ML-r²SCAN with HSE06 band edges gives MoN on 4H-SiC(000-1) (remark: this method failed a lab check) a φBn of 1.6 eV.

ML-HSE06 with spin–orbit coupling gives the GaP/GaAs heterojunction (substrate: GaAs0.625Sb0.375(001)) (remark: this method failed a lab check) a barrier height for electrons going from the first layer to the second layer of -0.1 eV.

ML-DD-r²SCANH with r²SCAN's spin-orbit coupling predicts that Li2Ta2Al2CoIr (F-43m) has a predicted bandgap energy of 0.9 eV.

ML-PBEsol with spin–orbit coupling gives Y3Te4 (I-43d) a resistivity ρ at 300 K of 199 uOhm cm.

ML-r²SCAN+rVV10 gives Ga3S4 (Imm2) an effective mass of a hole (m*h) of 1.3 m_0.

ML-r²SCAN with HSE06 band edges predicts that interstitial C in MgGa2C2 (P-3m1) (in the growth that favours it most) (remark: further charges may be stable) has a defect formation energy with EF halfway between the VBM and CBM of 3.5 eV.

ML-r2SCAN predicts that the (001) surface of LiMg4Zn2AlTe8 (I-4m2) has a γ_surf of 0.5 J/m^2.

ML-r²SCAN+U predicts that ordered Cs0.6Rb0.4VSiF6 (P-1) (remark: without LO-TO splitting) has a highest Γ-point phonon frequency of 800 cm-1.